Estimated by a model fitted to DFT

Compound	Theory	Remark	Result
P63/mmc Be(0001) on Im-3m Cs(100)	surrogate r²SCAN+rVV10	-	work of separation (WoS) 0.9 J m-2
film of rhombohedral barium hexafluoronickelate(IV) (10-10) on orthorhombic Ba<sub>2</sub>ZnBi<sub>2</sub>(010)	surrogate r²SCAN+rVV10	-	work of separation (WoS) 2.3 J m-2
film of cubic barium fluoride (110) on cubic scandium nitride (100)	surrogate r²SCAN+rVV10	-	work of separation (WoS) 0.6 J m-2
film of cubic iron(110) on cubic indium phosphide (110)	surrogate r²SCAN+rVV10	this method failed a lab check: work of separation	work of separation (WoS) 2.5 J m-2
Rh(001) on BaO-ended BaSnO3(001) (cubic perovskite structure)	surrogate r²SCAN+rVV10	this method failed a lab check: a work of adhesion's change between two substrates	interfacial cleavage energy 1.1 J m-2
film of orthorhombic Pd<sub>2</sub>B(110) on β-W(111)	surrogate r²SCAN+rVV10	-	work of separation (WoS) 4.3 J m-2
film of rhombohedral Ca<sub>2</sub>AsI(0001) on trigonal CaCd<sub>2</sub>As<sub>2</sub>(0001)	surrogate r²SCAN+rVV10	-	work of separation (WoS) 0.2 J m-2
film of orthorhombic strontium stannate (001) on orthorhombic lanthanum gallate (100)	surrogate r²SCAN+rVV10	-	work of separation (WoS) 3.1 J m-2
R-3m RbHoO2(10-14) on P-3m1 MgCl2(0001)	surrogate r²SCAN+rVV10	-	work of separation (WoS) 0.3 J m-2
film of CsCl-type thorium monotelluride (111) on tetragonal NbPd<sub>3</sub>(101)	surrogate r²SCAN+rVV10	-	work of separation (WoS) 3.4 J m-2
film of cubic Ir<sub>3</sub>Ge<sub>7</sub>(100) on tetragonal CoGa<sub>3</sub>(001)	surrogate r²SCAN+rVV10	-	work of separation (WoS) 2.6 J m-2
film of fcc platinum(111) on tetragonal Pt<sub>3</sub>Ge(211)	surrogate r²SCAN+rVV10	-	work of separation (WoS) 3.3 J m-2
Ir(111) on BaWO4(101) (scheelite structure)	surrogate r²SCAN+rVV10	this method failed a lab check: a work of adhesion's change between two substrates	interfacial cleavage energy 0.6 J m-2
film of cubic cesium fluoride (110) on trigonal germanium dioxide (10-11)	surrogate r²SCAN+rVV10	-	work of separation (WoS) 0.4 J m-2
film of hexagonal molybdenum mononitride (10-11) on bcc lithium(110)	surrogate r²SCAN+rVV10	-	work of separation (WoS) 2.4 J m-2
film of tantalum nitride (10-11) (P-62m) on cubic yttrium dodecaboride (100)	surrogate r²SCAN+rVV10	-	work of separation (WoS) 3.3 J m-2